Machine-learning estimates, not calculations

diamond cubic Si, As_Si-Mn_i complex
functional: ML-estimated HSE06
binding energy of the pair in charge state 0: 0.36 eV

wurtzite GaN (P63mc), Li_i-Li_i pair
functional: ML-HSE06
binding energy, neutral complex from neutral partners: -0.29 eV

polar orthorhombic HfO2 (Pca21), vacancy left by a missing O atom with an extra Mn atom between lattice sites as its nearest neighbour
functional: surrogate HSE06
charge-neutral pair binding energy: 1.09 eV

θ-Al2O3, potassium interstitial beside yttrium on the aluminum site
functional: estimated HSE06
Fermi-level-dependent binding energy at the valence band's top: -0.07 eV

diamond-cubic Ge (Fd-3m), nearest-neighbor pair of interstitial Li and Bi at a Ge site
functional: ML-estimated HSE06
binding energy evaluated at mid-gap: -0.28 eV

c-BAs, first-neighbour pair formed by a single C atom replacing B and Se substituting for As
functional: ML-HSE06
binding energy (positive if they attract) (Fermi level at the valence band's top): -0.73 eV

C-type Sc2O3, substitutional K on the Sc sublattice next to a Zr_Sc substitution
functional: surrogate HSE06
association energy for K_Sc(+2) + Zr_Sc(+1) → K_Sc–Zr_Sc(+3): -0.31 eV

InGaZnO4 (P2/m), Be on In's site next to Si on Ga's site, an ordered alloy
functional: surrogate HSE06
neutral complex dissociation energy: 2.59 eV

HfZrO4 (Pc), Ca_Zr-Li_Hf pair, an ordered alloy
functional: ML-predicted HSE06
binding energy (positive if they attract) (Ca_Zr(-2) + Li_Hf(0) → Ca_Zr–Li_Hf(-2)): 0.94 eV

rhombohedral LaAlO3, Sn on Al's site next to interstitial H
functional: estimated HSE06
binding energy of the complex formed via Sn_Al(+1) + H_i(+1) → Sn_Al–H_i(+2): -0.07 eV